Output of a DFT surrogate for known or invented materials (not first-principles results):

When amorphous Ti47Ni41Ta12 oxide is calculated with ML-r2SCAN with HSE06's shift (remark: a learned potential made the glass; this method failed a lab check), the estimated Tauc-plot optical bandgap is 4.0 eV.
When CaRhSn in F-43m is calculated with ML-r2SCAN, the room-temperature resistivity is 29 micro-ohm cm.
When monoclinic ZrLa2SrO6 in #14 is calculated with ML-HSE06, the formation energy per atom is -3.4 eV atom⁻¹.
We ran ML-r2SCAN on the (102) facet of tetragonal SrB3Ga4 in #123 and found that its work function is 3.7 eV.
When a largely disordered AlTa gate on Al2O3, with 2 O/nm² at the interface is calculated with ML-r2SCAN (remark: a learned potential made the glass; this method failed a lab check), the effective work function is 3.8 eV.
When triclinic CaTeMnO4 in #2 is calculated with ML-r2SCANh, the total (electronic + ionic) dielectric constant is 10.
When the Fe3Ga/β-Ga2O3(100) interface is calculated with ML-r2SCAN with HSE06 band edges (remark: this method failed a lab check), the electron Schottky barrier is 0.4 eV.
When the junction between AlGaSb (37.5% Al) and InAlAs (81.25% In), coherently strained to (001)-oriented InAs is calculated with ML-HSE06+SOC (remark: this method failed a lab check), the band offset CBM(In0.8125Al0.1875As) − CBM(Al0.375Ga0.625Sb) is -1.0 eV.